Co7Hf9Mo9Nb2Ti6 [P1]; ML-r2SCAN meta-GGA; plasma frequency 2.33 eV
N8P7SbTi16 [P63/mmc]; ML-r2SCAN meta-GGA; plasma frequency 2.37 eV
CoMg3Ni3O12 [Im-3]; ML-r2SCAN+U; plasma frequency 1.65 eV
B4SnY2 [Imma]; ML-r2SCAN meta-GGA; plasma energy in r2SCAN 3.58 eV
Al3Co2Nd4 [P2/m]; ML-r2SCAN meta-GGA; plasma frequency 2.12 eV
Mg2ZnGa9 [I4/mmm]; ML-r2SCAN meta-GGA; plasma frequency 8.61 eV
Ba3Cd2O6Ti [C2/m]; ML-r2SCAN meta-GGA; plasma frequency 2.30 eV
Ga5MoRu6 [Immm]; ML-r2SCAN meta-GGA; plasma frequency 3.65 eV
Zn3Al4 [I4/mmm]; ML-r2SCAN meta-GGA; plasma frequency 9.89 eV
Re5FeIr2 [Pbam]; ML-r2SCAN meta-GGA; plasma frequency 3.89 eV
BCo3LaSi [P6/mmm]; ML-r2SCAN meta-GGA; plasma frequency 3.18 eV
FeIr2Zn9 [I41/amd]; ML-r2SCAN meta-GGA; plasma frequency 2.92 eV
La2Pt2SbP [P3m1]; ML-r2SCAN meta-GGA; plasma frequency 2.30 eV
Ge6Pd5Si3Te10 [I4/mmm]; ML-r2SCAN meta-GGA; plasma frequency 2.79 eV
In9La2Rh3 [Cmcm]; ML-r2SCAN, from the Fermi surface; mean plasma frequency 2.94 eV
Al2Au3Ca5GeIn3 [Cm]; ML-r2SCAN meta-GGA; plasma frequency 3.24 eV